Surrogate-model predictions

With surrogate r2SCAN, we obtain for the +2 state of the interstitial Ru atom in HfO2 (Pca21) (polar orthorhombic) an energy barrier for diffusion (excluding formation) of 3.15 eV.

With ML-estimated r2SCAN, we obtain for vacancy-assisted C on As sites (with V_As) [-2] in zinc-blende AlAs an activation energy for migration of 2.56 eV.

With ML-estimated HSE06, we obtain for Ti_i [0] in SiC (3C) a migration energy of 2.12 eV.

Calculations on As_int carrying total charge +3 in GeO2 (rutile) with ML-estimated r2SCAN yield a migration barrier of 1.78 eV.

Calculations on nitrogen migration by the interstitial mechanism in In2O3 (Ia-3) (bixbyite, charge +1) with ML-estimated r2SCAN yield a migration barrier of 1.72 eV.

Calculations on Re migration by the interstitial mechanism in YF3 (Pnma) (orthorhombic, charge +1) with estimated HSE06 yield a rate-limiting migration barrier of 1.71 eV.

Calculations on the Hf interstitial in the +2 charge state in GaSb (zinc-blende) with ML-HSE06 yield a migration enthalpy of 1.55 eV.

With estimated HSE06, we obtain for Pt interstitial with charge +1 in bulk hexagonal BN an activation energy for migration of 0.42 eV.

With ML-predicted r2SCAN, we obtain for vacancy-assisted Cd on Pt sites (with V_Pt) in fcc Pt an energy barrier for diffusion (excluding formation) of 1.6 eV.

Calculations on interstitial Fe in the +2 charge state in wurtzite BeO with ML-predicted r2SCAN yield a migration barrier of 1.52 eV.

Calculations on Co atom at an interstitial site carrying total charge +1 in ZrO2 (tetragonal) with ML-predicted r2SCAN yield an energy barrier for diffusion (excluding formation) of 1.93 eV.

Calculations on As_O bound to a nearest-neighbour O vacancy in charge state +1 in Sc2O3 (bixbyite) with estimated r2SCAN yield a kinetic barrier to long-range diffusion of 2.18 eV.

With estimated HSE06, we obtain for the N interstitial with charge -3 in rhombohedral LaAlO3 an energy barrier for diffusion (excluding formation) of 1.66 eV.

Calculations on Cl on N moving with a neighbouring V_N in the +3 charge state in wurtzite GaN with estimated r2SCAN yield an activation energy for migration of 3.93 eV.

Calculations on vacancy-mediated silver diffusion in NiSi2 (Fm-3m) (fluorite-type, on Si's site, paired with a vacancy of Si) with surrogate r2SCAN yield a migration barrier of 1.79 eV.

With ML-r2SCAN, we obtain for interstitially diffusing Co in the +3 charge state in hafnon, HfSiO4 a kinetic barrier to long-range diffusion of 1.1 eV.

With ML-estimated HSE06, we obtain for the 0 state of interstitially diffusing W in CdTe (F-43m) (zinc-blende) a long-range migration barrier of 1.03 eV.

With ML-HSE06, we obtain for mobile interstitial Pd, q = 0 in GaP (zinc-blende) a migration barrier of 0.39 eV.

Calculations on mobile interstitial Hf carrying total charge +3 in GaAs (F-43m) (zinc-blende) with estimated r2SCAN yield a kinetic barrier to long-range diffusion of 1.93 eV.

Calculations on the +1 state of Sn(Ge) diffusing via V(Ge) in Ge (Fd-3m) (diamond-cubic) with ML-estimated r2SCAN yield a diffusion barrier of 1.23 eV.

With ML-estimated r2SCAN, we obtain for migration of interstitial Pd in Si (Fd-3m) (diamond-cubic, charge +2) a hopping barrier for long-range diffusion of 0.6 eV.

With surrogate r2SCAN, we obtain for the interstitial Te atom, q = 0 in Y3Al5O12 (garnet) a migration energy of 0.6 eV.

With ML-r2SCAN, we obtain for Hf_i [+1] in Cu2O (Pn-3m) (cuprite) a migration barrier of 0.77 eV.

With surrogate r2SCAN, we obtain for the interstitial Zr atom in charge state 0 in WSe2 (bulk 2H) a rate-limiting migration barrier of 1.63 eV.

Calculations on P migration by the interstitial mechanism in Al2O3 (C2/m) (θ-phase, charge +1) with estimated r2SCAN yield a kinetic barrier to long-range diffusion of 0.69 eV.

Calculations on diffusing Mn interstitials with charge +3 in In0.5Ga0.5As, with In and Ga in alternate (001) planes (the real alloy is mostly random) with ML-HSE06 yield a migration barrier of 0.91 eV.

With ML-predicted r2SCAN, we obtain for Sn_int^0 in zinc-blende ZnSe a migration barrier of 0.71 eV.

With ML-predicted r2SCAN, we obtain for Ca interstitial [+2] in InGaZnO4 (ordered crystalline) a hopping barrier for long-range diffusion of 1.19 eV.

With estimated HSE06, we obtain for tantalum migration by the vacancy mechanism in Ga2O3 (C2/m) (β-phase, on Ga's site, paired with a vacancy of Ga, charge -1) a migration barrier of 2.79 eV.

With ML-r2SCAN, we obtain for Fe_N bound to a nearest-neighbour N vacancy in TiN (rock-salt) a migration barrier of 3.78 eV.

With ML-r2SCAN, we obtain for the -2 state of Ni_Ca bound to a nearest-neighbour Ca vacancy in fluorite CaF2 a kinetic barrier to long-range diffusion of 1.84 eV.

With ML-r2SCAN, we obtain for interstitial Mo diffusion in SnO (P4/nmm) (tetragonal, charge +2) a diffusion barrier of 1.17 eV.